Values estimated by a neural network for real and hypothetical materials

Formula  Space group  System  Theory  Remark  Result
tetragonal CaCo<sub>2</sub>Si<sub>2</sub>N  I4/mmm, No. 139  neutral vacancy on the nitrogen sublattice, N-rich  ML-r2SCAN  -  formation energy 2.42 eV
orthorhombic ordered Zr<sub>0.25</sub>Ti<sub>0.75</sub>WO<sub>2</sub>(201)  P2<sub>1</sub>2<sub>1</sub>2, No. 18  -  ML-r2SCAN  -  work function 3.69 eV
tetragonal Co<sub>2</sub>PdPt<sub>9</sub>  P4/mmm, No. 123  -  ML-r2SCAN  -  formation energy -0.09 eV/atom
cubic SiAs<sub>4</sub>Se<sub>8</sub>  F-43m, No. 216  tin incorporated on the arsenic sublattice  ML-HSE06  further charges may be stable  transition level above valence band (+1/0) 0.63 eV
triclinic BaMgP<sub>2</sub>O<sub>7</sub>  P-1, No. 2  -  ML-HSE06  -  electronic permittivity 2.62
orthorhombic Ac<sub>2</sub>MgSiN<sub>4</sub>  Pnma, No. 62  -  ML-r2SCAN+rVV10  -  hole mass 1.26 m_e
In<sub>0.6875</sub>Al<sub>0.1875</sub>Ga<sub>0.125</sub>P/In<sub>0.4375</sub>Ga<sub>0.5625</sub>As heterojunction grown on InP(001)  -  -  ML-HSE06+SOC  this method failed a lab check  hole barrier from the first layer into the second -0.45 eV
tetragonal Ba<sub>4</sub>OF<sub>6</sub>  P4<sub>2</sub>/nmc, No. 137  -  ML-r2SCAN  -  shear modulus 20.3 GPa